Surrogate-model predictions for possibly hypothetical materials (not simulated directly):

ML-hybrid DFT (HSE06) run on RbMg₄Bi₂As (No. 123) finished: predicted Eg = 1.1 eV
ML-hybrid DFT (HSE06) run on FrBAsH5C6Cl4 (P-1) finished: predicted Eg = 4.2 eV
ML-hybrid DFT (HSE06) run on Sr₂YbSnGe₃Rh (No. 38) finished: predicted Eg = 0.0 eV
ML-HSE06+D3 run on barium zirconium selenide (No. 62) finished: predicted Eg = 0.9 eV
ML-hybrid DFT (HSE06) run on Cu₃ZrSe₃ (No. 148) finished: predicted Eg = 0.1 eV
ML-hybrid DFT (HSE06) run on Ca3Be6Al5P11 (P21) finished: predicted Eg = 1.6 eV
an ML model of an optimally tuned hybrid run on GaC₂P (No. 33) finished: predicted Eg = 3.3 eV
ML-hybrid DFT (HSE06) run on Ca₄SnS₅ (No. 79) finished: predicted Eg = 2.2 eV
ML-hybrid DFT (HSE06) run on Gd₃HfO₅N (No. 36) finished: predicted Eg = 4.0 eV
ML-hybrid DFT (HSE06) run on Ba6Al2Zn3Hg6O18 (P-4) finished: predicted Eg = 2.9 eV
ML-HSEsol run on CaI₂F₄ (No. 74) finished: predicted Eg = 1.8 eV
ML-HSE06+D3 run on TlAg₃S₂ (No. 164) finished: predicted Eg = 1.6 eV
ML-hybrid DFT (HSE06) run on Fr₇O₃F (No. 63) finished: predicted Eg = 1.7 eV
ML-hybrid DFT (HSE06) run on Cs3HSe2O8 (C2/m) finished: predicted Eg = 6.0 eV
ML-hybrid DFT (HSE06) run on AgTeF₅ (No. 15) finished: predicted Eg = 4.4 eV
ML-GW (G0W0@r2SCAN) run on Mg2Zn2ON2 (R-3m) finished: predicted Eg = 2.7 eV